Surrogate-model predictions

* α-quartz SiO2, nearest-neighbor pair of a Cr_i interstitial and iodine in place of one oxygen atom: surrogate HSE06 binding energy at E_F = mid-gap -0.04 eV
* monoclinic HfO2, interstitial Li next to interstitial N: ML-HSE06 binding energy associated with Li_i(+1) + N_i(+1) → Li_i–N_i(+2) 0.04 eV
* β-Ga2O3 [C2/m], C_O-Co_i complex: ML-HSE06 pair binding energy for a Fermi level at the conduction band's bottom 1.51 eV
* 4H-SiC, nearest-neighbor pair of a H interstitial and interstitial Be: ML-HSE06 defect-pair binding energy for Be_i(0) + H_i(-1) → Be_i–H_i(-1) 0.57 eV
* wurtzite GaN, Hf_Ga-N_i pair: ML-HSE06 binding energy (positive if they attract) (Fermi level at the conduction band's bottom) 1.47 eV
* diamond cubic Si [Fd-3m], interstitial C next to interstitial vanadium (V, which isn't a vacancy): surrogate HSE06 pair binding energy (positive = bound) for (C$_\text{i}$-vanadium$_\text{i}$)$^{1-}$ formed from C$_\text{i}^{1-}$ + vanadium$_\text{i}^{0}$ 2.24 eV
* α-Al2O3, F on the O sublattice and Sc occupying one Al site side by side: ML-estimated HSE06 binding energy (attraction positive) for F_O(-1) + Sc_Al(-2) → F_O–Sc_Al(-3) 2.08 eV
* tetragonal SrTiO3 [I4/mcm], Cl interstitial paired with Fe occupying one Sr site at nearest-neighbour distance: ML-predicted HSE06 complex binding energy, Fe_Sr(-1) + Cl_i(-1) → Fe_Sr–Cl_i(-2) 0.39 eV
* zinc-blende GaP [F-43m], As occupying one P site as a nearest neighbour of Si at a site normally held by P: ML-predicted HSE06 charge-conserving binding energy for As_P(0) + Si_P(-1) → As_P–Si_P(-1) 0 eV